Machine-learning estimates, not calculations

Task: estimate the ML-HSE06 result for interstitial vanadium diffusion in 4H-SiC (P6$_3$mc, No. 186) (q=+2).
Answer: migration barrier 3.18 eV

Task: estimate the surrogate r2SCAN result for diffusion of Ti-site Ta via Ti vacancies in rutile TiO$_2$ (P4$_2$/mnm, No. 136) (q=-3).
Answer: migration barrier 2.45 eV

Q: What does ML-estimated r2SCAN give for Mn migration by the interstitial mechanism in Ge (Fd-3m) (diamond-cubic, charge +2)?
A: The migration barrier is 0.48 eV.

Q: What does ML-estimated HSE06 give for diffusion of Zn-site Ti via Zn vacancies in ZnO (q=0)?
A: The migration barrier is 1.62 eV.

Q: What does ML-r2SCAN give for diffusion of O-site S via O vacancies in rutile GeO$_2$ (P4$_2$/mnm, No. 136) (q=+2)?
A: The migration barrier is 2.58 eV.